Surrogate-model predictions

We ran estimated r2SCAN+rVV10 on tetragonal PaAs2(001)/tetragonal VNi3(001) and found that its work of separation W_sep is 2.96 J/m².

When hexagonal close-packed Os(0001)/cubic SrO(100) is calculated with estimated r2SCAN+rVV10 (remark: this method failed a lab check: work of separation), the work of separation W_sep is 0.92 J/m².